Learned estimates of DFT results for real and hypothetical materials (not first-principles results)

Calculations on orthorhombic ZrIrPd in Cmcm, no. 63 with ML-r²SCAN yield an Im(ε) at 633 nm of 23.9.
With ML-HSE06, we obtain for orthorhombic NiSO<sub>3</sub> in Pnma, no. 62 a sub-gap reflectivity R of 0.097.
With ML-r²SCAN, we obtain for tetragonal Mg<sub>11</sub>Co<sub>25</sub>Ge<sub>12</sub> in P4/mmm, no. 123 a net spin moment of 0.001 μB/atom.
Calculations on a Td-WTe<sub>2</sub>(001)/α-Pt<sub>2</sub>Si(100) stack with ML-r2SCAN+rVV10 yield a closest atomic contact across the interface of 2.73 Å.
Calculations on monoclinic CeMo<sub>2</sub>SbO<sub>9</sub> in C2/c, no. 15 with ML-r2SCAN+U yield a site magnetic moment (max.) of 0.88 μ_B.
Calculations on tetragonal Cu<sub>6</sub>Si<sub>2</sub>Ni<sub>5</sub>Ir<sub>2</sub>Rh<sub>2</sub> in P4/mmm, no. 123 with ML-r²SCAN yield a Debye velocity of 3.02 km/s.
With ML-r2SCAN+rVV10 and HSE06, we obtain for triclinic CaBi<sub>5</sub>O<sub>9</sub> in P1, no. 1 an α<sub>e</sub> of 35.9 Å³ per formula unit.
With ML-r²SCAN, we obtain for tetragonal LaBi<sub>2</sub>O<sub>4</sub>Te in P4/mmm, no. 123 an interband contribution to ε<sub>2</sub> at 1.25 eV of 1.48.
Calculations on NiAl(110) on LaInO3(001) (orthorhombic perovskite structure) with ML-r2SCAN+rVV10 yield an equilibrium interface separation d<sub>eq</sub> of 1.67 Å.
With ML-r2SCAN+rVV10, we obtain for triclinic Ba<sub>2</sub>Ag<sub>3</sub>LiSn<sub>2</sub>Se<sub>8</sub> in P1, no. 1 a conduction-band density-of-states effective mass of 0.32 m₀.
Calculations on Y3ZrCdB6Au4 in Pnma with ML-r²SCAN yield a L* of 74.3.
With ML-r²SCAN, we obtain for tetragonal Ca<sub>3</sub>Ru<sub>2</sub>Cl in P4/mmm, no. 123 an elastic stiffness constant C<sub>11</sub> of 116 GPa.